- ScZrRhZn (1 0 0) in P4mm: ML-r2SCAN surface energy σ 1.81 J/m²
- N4P2F12 (1 0 -1) in P2_1/c: ML-r²SCAN+rVV10 surface energy σ 0.14 J/m²
- K2Pt3TiF6Cl6 (0 1 0) in C2/m: ML-r2SCAN surface energy σ 0.13 J/m²
- BaSiIrO6 (11-24) in P-31c: ML-r2SCAN surface energy σ 0.76 J/m²